Surrogate-model predictions

Calculations on a film of tetragonal Na2HgO2 (001) on hexagonal GaN (10-10) with surrogate r2SCAN+rVV10 yield a work of separation (WoS) of 0.9 J m-2.

Calculations on Be (0001) on top of Si-terminated FeSi-structured CoSi (111) with surrogate r2SCAN+rVV10 (remark: this method has passed no lab check, and failed one on pairs that react) yield an interfacial cleavage energy of 3.6 J m-2.